# A fitted model's guesses for materials that may not exist

Task: estimate the ML-r2SCAN shifted to the HSE06 gap result for BaCaNaF7 (P21/c).
Answer: optical anisotropy Δn in the long-wavelength limit 0.38

Q: What does ML-r2SCAN give for the (10-17) surface of Pt4P (R-3m)?
A: The half the trace of the surface stress tensor (tensile positive) is 2.42 N/m.

Task: estimate the ML-r2SCAN result for Hf₆Fe₁₂Co₄Pd₉ (I4̄).
Answer: density ρ 11.0 g/cc

Q: What does ML-r2SCAN give for Mn5Cd2Ga20Pt3 (Pm)?
A: The position of the lowest plasmon resonance is 14.7 eV.

Q: What does ML-r2SCAN give for C14 CrBe₂?
A: The volume dependence of the magnetic moment, ∂ln m/∂ln V is 1.62.

Q: What does ML-HSE06 give for C₁₀H₁₆B₂Cl₆Te₂ (Cmc2₁)?
A: The estimated electronic band gap Eg with SOC included is 3.52 eV.

Q: What does ML-r2SCAN shifted to the HSE06 gap give for SrAl₂Si₂NiO₁₂ (P3̄1c)?
A: The n(0) is 1.93.

Q: What does ML-r2SCAN give for SrCu₂SnSe₄ (P3₁21)?
A: The ab-plane hole mass is 0.88 m_0.

Q: What does ML-r2SCAN+U give for BeSrCoWO₆ (R3m)?
A: The in-plane (ab) electron effective mass is 1.62 m_0.

Task: estimate the ML-r2SCAN result for Si₂O₃ (C2).
Answer: modulus of elasticity in tension 84 GPa

Task: estimate the ML-r2SCAN+U shifted to the HSE06 gap result for Y₂ZrSnO₆ (R3).
Answer: c-axis refractive index at 589 nm 2.17

Task: estimate the ML-r2SCAN+rVV10 result for Ce(001) bonded to rock salt-type KCl(001) (remark: this method failed a lab check).
Answer: metal–substrate work of adhesion Wa (not exceeding 2σ_metal) 0.378 J/m²